# Properties predicted by machine learning for possibly hypothetical materials (not simulated directly)

[ML-DFT-r2SCAN] AgSbO3 (space group P21): electronic contribution to the dielectric constant = 4.8
[ML-DFT-HSE06] Sc5SiO5 (space group C2/m, No. 12): predicted bandgap energy = 0.0 eV
[ML-DFT-r2SCAN] Na8Fe12Sb3Pd (space group P2/m, No. 10), neutral iron vacancy defect (VFe), iron-rich environment: E_f = 0.5 eV
[ML-DFT-r2SCAN] O in Al at 500 K: Gibbs energy of GB segregation = -0.3 eV